Estimates, from a fitted model

# ML-estimated Debye temperature [kelvin]; ML-estimated total thermal conductivity [W/m·K]
Sn2AgCo6ErGe5 | 380 16
mercury bismuth telluride Hg3Bi1.99Te0.01 | 90 5.0
Fe-Pd-Al compound Fe2.6Pd0.7Al | 380 21
copper fluoride CuF5 | 240 2.4
RbZnAs | 240 3.2
NdPt2Zn2 | 210 32
K-Pr-Ga compound K3Pr2Ga22 | 260 19
Sr3Li4Nb4 | 200 16
iridium rhodium platinum arsenide Ir0.4Rh0.6Pt4As2 | 220 4.1
BaMg2As2 | 320 4.9
Ce-Mn-Al compound CeMn4Al8 | 460 9
LaFeAs0.8V0.2O0.85 | 310 2.6
Ce2Re3Ge5 | 270 2.7
Tl3Pd | 130 22
Ca2Yb3As2O2 | 280 1.9
GdDySi | 260 5.2